Estimates only: a machine-learned model predicted what each named method would give, and no value below is a calculation or measurement. Some random noise has been added.

The value we adopt for the ML-r2SCAN relaxed work of separation (impurity left on the energetically preferred surface) of an interface holding a sheet density of 7.3e14 Cl atoms per cm² between Pb(001) and LiNbO3(11-20) (remark: not checked against measurements) is 0.4 J/m2.
The ML-r2SCAN+rVV10 number for the film-substrate work of separation (including relaxation, with the impurity remaining on the surface where it is more stable) of V(110) deposited over an amount of N equivalent to 0.50 ML on La2SiO5(-101) (remark: this method failed a lab check: a work of adhesion's change between two substrates) is about 1.3 J/m2.
As for the H_P–Ba_Ga center in 3C-gallium phosphide, the complex binding energy (neutral defects, > 0 is attractive) with ML-HSE06 comes out at 3.1 eV.
Density functional theory with ML-r2SCAN puts the segregation energy (dopant energy at the best interface site minus that inside the semiconductor) for VPt3 on SiGe(001) with substitutional S at the interface (remark: an idealized interface) at -2.0 eV.
ML-r2SCAN+rVV10 relaxed separation energy per unit area for the Nb(110)/polar orthorhombic hafnia-type HfO2(210) interface after the addition of an amount of H equivalent to 2/3 ML (remark: this method failed a lab check: a work of adhesion's change between two substrates): 1.35 J/m2.
Going by ML-HSE06, the binding energy of the complex (isolated defects minus complex) for neutral defects for a complex of Cl at an interstitial site and As substituting for Se in zinc-blende ZnSe (F4̄3m) should be 1.1 eV.
For the Ru interstitial held at a complex of one vacancy and one S on adjoining lattice sites in diamond cubic Si (Fd-3m), ML-HSE06 gives the trap binding energy (last interstitial only, all species neutral, positive if trapped) as 3.4 eV.
